Surrogate-model predictions:

KNbO3/SrZrO3, strained to LaInO3 (001) was studied in an ML model of a dielectric-dependent hybrid + SOC (remark: this method failed a lab check), where its valence band offset (KNbO3 relative to SrZrO3) equals 0.72 eV.
KNbO3/Ag0.5Na0.5SbO3, strained to AgNbO3 (001) was studied in an ML model of a dielectric-dependent hybrid + SOC (remark: this method failed a lab check), where its valence band offset (KNbO3 relative to Na0.5Ag0.5SbO3) equals -0.61 eV.
Within an ML model of a dielectric-dependent hybrid + SOC, LaScO3/Pb0.5Sr0.5TiO3, strained to PbSn0.75Ti0.25O3 (001) (remark: this method failed a lab check) is found to have a valence band offset (LaScO3 relative to Sr0.5Pb0.5TiO3) of -0.92 eV.
Within an ML model of a dielectric-dependent hybrid + SOC, β-Al0.25In0.25Ga1.5O3/β-Ga1.5In0.5O3, strained to β-Ga2O3 (001) (remark: this method failed a lab check) is found to have a valence band offset (β-Al0.25In0.25Ga1.5O3 relative to β-In0.5Ga1.5O3) of -0.11 eV.
PbTiO3/Ba0.5Pb0.5Sn0.25Ti0.75O3, strained to NdScO3 (001) was studied in an ML model of a dielectric-dependent hybrid + SOC (remark: this method failed a lab check), where its valence band offset (PbTiO3 relative to Ba0.5Pb0.5Sn0.25Ti0.75O3) equals 0.59 eV.
β-Al1.25In0.25Ga0.5O3/β-Ga1.5Al0.5O3, strained to β-Al0.75Ga1.25O3 (001) was studied in an ML model of a dielectric-dependent hybrid + SOC (remark: this method failed a lab check), where its valence band offset (β-Al1.25In0.25Ga0.5O3 relative to β-Al0.5Ga1.5O3) equals -0.18 eV.
Within an ML model of a dielectric-dependent hybrid + SOC, SrZr0.25Hf0.75O3/KTaO3 on Ca0.5Pb0.5Zr0.5Hf0.5O3(001) (remark: this method failed a lab check) is found to have a valence band offset (SrZr0.25Hf0.75O3 relative to KTaO3) of -0.43 eV.
β-Al1.5In0.25Ga0.25O3/β-Al0.5In0.25Ga1.25O3, strained to β-Al0.75In0.25GaO3 (001) was studied in an ML model of a dielectric-dependent hybrid + SOC (remark: this method failed a lab check), where its valence band offset (β-Al1.5In0.25Ga0.25O3 relative to β-Al0.5In0.25Ga1.25O3) equals -0.36 eV.
Within an ML model of a dielectric-dependent hybrid + SOC, β-Al0.75In0.5Ga0.75O3/β-In0.25Al0.75GaO3, strained to β-Al1.5In0.5O3 (010) (remark: this method failed a lab check) is found to have a valence band offset (β-Al0.75In0.5Ga0.75O3 relative to β-Al0.75In0.25GaO3) of 0.03 eV.
Within an ML model of a dielectric-dependent hybrid + SOC, PbSnO3/SrGeO3 on BaTiO3(001) (remark: this method failed a lab check) is found to have a valence band offset (PbSnO3 relative to SrGeO3) of 0.35 eV.
KTa0.25Sb0.75O3/K0.5Ag0.5NbO3 on BaTiO3(001) was studied in an ML model of a dielectric-dependent hybrid + SOC (remark: this method failed a lab check), where its valence band offset (KTa0.25Sb0.75O3 relative to K0.5Ag0.5NbO3) equals -0.83 eV.
Within an ML model of a dielectric-dependent hybrid + SOC, BaTi0.25Zr0.75O3/KNbO3, strained to NdScO3 (001) (remark: this method failed a lab check) is found to have a valence band offset (BaZr0.75Ti0.25O3 relative to KNbO3) of -0.32 eV.
Within an ML model of a dielectric-dependent hybrid + SOC, LaSc0.25Al0.75O3/BaZrO3, strained to AgTaO3 (001) (remark: this method failed a lab check) is found to have a valence band offset (LaAl0.75Sc0.25O3 relative to BaZrO3) of 0.35 eV.
Within an ML model of a dielectric-dependent hybrid + SOC, KNbO3/BiScO3, strained to KNbO3 (001) (remark: this method failed a lab check) is found to have a valence band offset (KNbO3 relative to BiScO3) of -0.67 eV.
BiSc0.25Al0.75O3/AgTaO3, strained to NaTaO3 (001) was studied in an ML model of a dielectric-dependent hybrid + SOC (remark: this method failed a lab check), where its valence band offset (BiAl0.75Sc0.25O3 relative to AgTaO3) equals 0.06 eV.
Pb0.5Ba0.5TiO3/Ba0.5Sr0.5Hf0.75Ti0.25O3, strained to NaNbO3 (001) was studied in an ML model of a dielectric-dependent hybrid + SOC (remark: this method failed a lab check), where its valence band offset (Ba0.5Pb0.5TiO3 relative to Ba0.5Sr0.5Hf0.75Ti0.25O3) equals 1.32 eV.
Within an ML model of a dielectric-dependent hybrid + SOC, β-AlGa0.75In0.25O3/β-AlGa0.5In0.5O3, strained to β-Ga2O3 (001) (remark: this method failed a lab check) is found to have a valence band offset (β-AlIn0.25Ga0.75O3 relative to β-AlIn0.5Ga0.5O3) of -0.19 eV.
PbTi0.75Hf0.25O3/PbHfO3, strained to Sr0.5Ca0.5HfO3 (001) was studied in an ML model of a dielectric-dependent hybrid + SOC (remark: this method failed a lab check), where its valence band offset (PbHf0.25Ti0.75O3 relative to PbHfO3) equals 0.13 eV.
Ba0.5Sr0.5Hf0.5Sn0.5O3/PbHfO3 on BaSnO3(001) was studied in an ML model of a dielectric-dependent hybrid + SOC (remark: this method failed a lab check), where its valence band offset (Ba0.5Sr0.5Hf0.5Sn0.5O3 relative to PbHfO3) equals -1.27 eV.
Within an ML model of a dielectric-dependent hybrid + SOC, NaSbO3/AgNb0.75Ta0.25O3, strained to YInO3 (001) (remark: this method failed a lab check) is found to have a valence band offset (NaSbO3 relative to AgTa0.25Nb0.75O3) of -1.27 eV.
β-In0.25Al0.75GaO3/β-In0.5Al1.5O3, strained to β-Al0.25Ga1.75O3 (010) was studied in an ML model of a dielectric-dependent hybrid + SOC (remark: this method failed a lab check), where its valence band offset (β-Al0.75In0.25GaO3 relative to β-Al1.5In0.5O3) equals 0.26 eV.
PbTiO3/AgTaO3, strained to KTaO3 (001) was studied in an ML model of a dielectric-dependent hybrid + SOC (remark: this method failed a lab check), where its valence band offset (PbTiO3 relative to AgTaO3) equals 0.54 eV.
β-Ga2O3/β-In0.5Al1.5O3, strained to β-Al0.5In0.25Ga1.25O3 (−201) was studied in an ML model of a dielectric-dependent hybrid + SOC (remark: this method failed a lab check), where its valence band offset (β-Ga2O3 relative to β-Al1.5In0.5O3) equals 0.09 eV.
Within an ML model of a dielectric-dependent hybrid + SOC, KNb0.5Sb0.5O3/CaZr0.75Sn0.25O3 on BaZr0.75Ti0.25O3(001) (remark: this method failed a lab check) is found to have a valence band offset (KNb0.5Sb0.5O3 relative to CaZr0.75Sn0.25O3) of 0.35 eV.
Within an ML model of a dielectric-dependent hybrid + SOC, LaScO3/Ba0.5Sr0.5TiO3 on SrZr0.25Ti0.75O3(001) (remark: this method failed a lab check) is found to have a valence band offset (LaScO3 relative to Ba0.5Sr0.5TiO3) of -0.30 eV.
Within an ML model of a dielectric-dependent hybrid + SOC, Ba0.5Pb0.5Zr0.25Ti0.75O3/SrHfO3, strained to SrTiO3 (001) (remark: this method failed a lab check) is found to have a valence band offset (Ba0.5Pb0.5Zr0.25Ti0.75O3 relative to SrHfO3) of 1.27 eV.
LaIn0.25Ga0.75O3/SrSnO3, strained to LaAl0.75Sc0.25O3 (001) was studied in an ML model of a dielectric-dependent hybrid + SOC (remark: this method failed a lab check), where its valence band offset (LaGa0.75In0.25O3 relative to SrSnO3) equals 0.73 eV.
Within an ML model of a dielectric-dependent hybrid + SOC, KNb0.75Ta0.25O3/BaSnO3, strained to KSbO3 (001) (remark: this method failed a lab check) is found to have a valence band offset (KTa0.25Nb0.75O3 relative to BaSnO3) of 0.47 eV.
Sr0.5Pb0.5HfO3/SrSn0.25Ti0.75O3 on PrScO3(001) was studied in an ML model of a dielectric-dependent hybrid + SOC (remark: this method failed a lab check), where its valence band offset (Sr0.5Pb0.5HfO3 relative to SrSn0.25Ti0.75O3) equals 0.72 eV.
Within an ML model of a dielectric-dependent hybrid + SOC, SrZrO3/BaHf0.25Zr0.75O3, strained to BiIn0.5Y0.5O3 (001) (remark: this method failed a lab check) is found to have a valence band offset (SrZrO3 relative to BaZr0.75Hf0.25O3) of -0.11 eV.
PbZrO3/CaSnO3, strained to KTaO3 (001) was studied in an ML model of a dielectric-dependent hybrid + SOC (remark: this method failed a lab check), where its valence band offset (PbZrO3 relative to CaSnO3) equals 1.55 eV.
Within an ML model of a dielectric-dependent hybrid + SOC, β-AlGaO3/β-Ga1.75In0.25O3, strained to β-Al0.5Ga1.5O3 (001) (remark: this method failed a lab check) is found to have a valence band offset (β-AlGaO3 relative to β-In0.25Ga1.75O3) of -0.16 eV.